Estimates for ideal, clean interfaces

| Compound | Functional | Remark | Result |
|---|---|---|---|
| TiO2(110) (P4_2/mnm)/LiNbO2(0001) (P6_3/mmc) junction | estimated r2SCAN+rVV10 | - | work per unit area to separate the interface into two free surfaces 1.12 J/m² |
| P4/mmm TaRu(110) on I4/mmm Gd2BiO2(103) | estimated r2SCAN+rVV10 | - | work per unit area to separate the interface into two free surfaces 2.58 J/m² |
| Co2FeAl(111) (Fm-3m)/Bi2Te3(0001) (R-3m) junction | estimated r2SCAN+rVV10 | this method failed a lab check: work of separation | work per unit area to separate the interface into two free surfaces 2.03 J/m² |
| VIr3(111) (Pm-3m)/Lu2Si2O7(110) (C2/m) junction | estimated r2SCAN+rVV10 | this method failed a lab check: work of separation | work per unit area to separate the interface into two free surfaces 1.32 J/m² |
| TaSi2(10-10) (P6_422)/Ag3PS4(100) (Pmn2_1) junction | estimated r2SCAN+rVV10 | this method failed a lab check: work of separation | work per unit area to separate the interface into two free surfaces 1.65 J/m² |
| Fm-3m LuS(100) on R-3c LaCuO3(11-20) | estimated r2SCAN+rVV10 | - | work per unit area to separate the interface into two free surfaces 5.15 J/m² |
| Pm-3m SrHg(110) on Cmcm NiB(010) | estimated r2SCAN+rVV10 | - | work per unit area to separate the interface into two free surfaces 2.07 J/m² |
| YZn(100) (Pm-3m)/CuGaS2(110) (I-42d) junction | estimated r2SCAN+rVV10 | this method failed a lab check: work of separation | work per unit area to separate the interface into two free surfaces 2.3 J/m² |
| TaGe2(0001) (P6_222)/Cs(110) (Im-3m) junction | estimated r2SCAN+rVV10 | - | work per unit area to separate the interface into two free surfaces 0.98 J/m² |
| Fe(110)/TaN-terminated TaN(11−21) (ε-TaN type) stack | estimated r2SCAN+rVV10 | this method has passed no lab check, and failed one on pairs that react | reversible work per unit area to separate the interface into two free surfaces 3.46 J/m² |
| PtSe2(0001) (P-3m1)/BaPdS2(110) (Cmcm) junction | estimated r2SCAN+rVV10 | this method failed a lab check: work of separation | work per unit area to separate the interface into two free surfaces 0.43 J/m² |
| Pt2B(0001) (P6_3/mmc)/WB2(10-12) (P6_3/mmc) junction | estimated r2SCAN+rVV10 | - | work per unit area to separate the interface into two free surfaces 3.65 J/m² |
| Ti3O(0001) (P-31c)/HoTl(100) (Pm-3m) junction | estimated r2SCAN+rVV10 | - | work per unit area to separate the interface into two free surfaces 3.3 J/m² |
| P-31c Ti3O(10-10) on Fmmm Cs2P3(001) | estimated r2SCAN+rVV10 | this method failed a lab check: work of separation | work per unit area to separate the interface into two free surfaces 0.29 J/m² |
| Y(0001)/thortveitite-structured Y2Si2O7(111) stack | estimated r2SCAN+rVV10 | this method failed a lab check: a work of adhesion's change between two substrates | reversible work per unit area to separate the interface into two free surfaces 1.57 J/m² |
| Fe2O3(10-11) (R-3c)/InSe(0001) (R3m) junction | estimated r2SCAN+rVV10 | - | work per unit area to separate the interface into two free surfaces 0.35 J/m² |
| ScPd3(110) (Pm-3m)/Tm(10-10) (P6_3/mmc) junction | estimated r2SCAN+rVV10 | - | work per unit area to separate the interface into two free surfaces 4.02 J/m² |
| P21212 Pd7Se4(010) on I4/mmm TiGa3(112) | estimated r2SCAN+rVV10 | - | work per unit area to separate the interface into two free surfaces 2.65 J/m² |
| TiTc(100) (Pm-3m)/LiO(10-12) (P6_3/mmc) junction | estimated r2SCAN+rVV10 | this method failed a lab check: work of separation | work per unit area to separate the interface into two free surfaces 7.97 J/m² |
| LaCd(100) (Pm-3m)/MgGeP2(100) (I-42d) junction | estimated r2SCAN+rVV10 | this method failed a lab check: work of separation | work per unit area to separate the interface into two free surfaces 3.28 J/m² |
| NbO(100) (Pm-3m)/ZrRu(110) (Pm-3m) junction | estimated r2SCAN+rVV10 | - | work per unit area to separate the interface into two free surfaces 3.76 J/m² |
| CuGaS2(101) (I-42d)/CaZnF4(101) (I4_1/a) junction | estimated r2SCAN+rVV10 | - | work per unit area to separate the interface into two free surfaces 1.05 J/m² |
| TiB(101) (Pnma)/FeBO3(0001) (R-3c) junction | estimated r2SCAN+rVV10 | this method failed a lab check: work of separation | work per unit area to separate the interface into two free surfaces 3.65 J/m² |
| Ni(100) (Fm-3m)/AgGaTe2(110) (I-42d) junction | estimated r2SCAN+rVV10 | this method failed a lab check: work of separation | work per unit area to separate the interface into two free surfaces 2.04 J/m² |